Estimates, from a fitted model

For each compound: ML-estimated formation enthalpy [eV atom⁻¹]; ML-estimated total thermal conductivity [W m⁻¹ K⁻¹]; ML-estimated volume per atom V₀ [Å³]; ML-estimated melting point [K]; ML-estimated bulk modulus [GPa]
ZnS0.04O0.96 is -1.8 19 12.30 2034 140
La3Mn2Se3F11 is -3.3 1.5 16.72 1173 64
CsPrTe2 is -1.6 1.2 41.2 1543 27
MnGeIr is -0.35 5.7 15.01 1476 150
La2N is -1.1 11 24.4 1772 68
K2FeF6 is -2.7 1.7 14.77 782 24
Ga(HO)3 is -1.5 4.0 8.03 780 61
Li7AsSe6 is -1.1 1.3 20.3 955 29
Al2Te0.05Se2.95 is -1.2 1.6 25.1 1401 39
BiFe0.94La0.06O2.968 is -1.6 3.0 12.85 1339 110
Li3Sm2Ga3H18 is -0.23 2.3 10.09 669 32
HfAl0.22Zn2.78 is -0.31 23 16.30 1374 110
Tl8Cr3Fe2S16 is -0.51 0.79 24.6 910 29
HgGe2 is 0.10 16 22.4 539 50
Ga2CuO4 is -1.9 6.2 10.30 1599 180
As1.94P0.06S3 is -0.19 1.6 24.0 593 14
K2SnF6 is -3.0 2.6 15.23 979 26
CaGa12O19 is -2.3 5.1 10.28 1787 200
Ni5O3 is -0.8 26 9.75 1499 180
SbAuSeO6 is -0.8 3.5 13.70 870 66
hexagonal ScBr3 (space group #176) is -2.0 1.6 30.9 981 15
EuNi2 is -0.29 13 16.00 1372 100
DyCl2.8H0.2 is -2.5 0.9 23.6 936 38
Au2I3 is -0.05 0.72 34.0 612 16
Ba3Na6MnSe7 is -1.6 1.0 28.4 1314 32
CoMo2SeO10 is -1.5 2.0 13.77 1024 55
TaBr4 is -1.0 1.1 29.3 688 16
HoBrO is -3.3 3.4 19.86 1703 47
KRb2N is 0.13 1.3 34.9 595 15
BaTiFePb2O8 is -2.1 1.7 13.66 1497 120
CdTe6O13 is -1.1 1.4 15.01 977 44
hexagonal MgAl2 (space group #191) is -0.04 150 18.63 997 62